Estimates, from a fitted model

For each compound: ML-estimated formation enthalpy [eV per atom]; ML-estimated mean atomic volume [Å³]
USiS<sub>4</sub> is -1.30 23
HoFe2Co6Po is -0.19 14.0
KPaS<sub>3</sub> is -1.80 27
NpI<sub>4</sub> is -1.12 40
Nd<sub>2</sub>Te<sub>3</sub>UO<sub>12</sub> is -2.45 15.2
Ru<sub>0.9</sub>U<sub>0.1</sub>S<sub>1.97</sub> is -0.72 15.7
Np<sub>2</sub>S<sub>5</sub> is -1.55 21
Gd<sub>3</sub>Pa [Pm-3m] is -0.06 31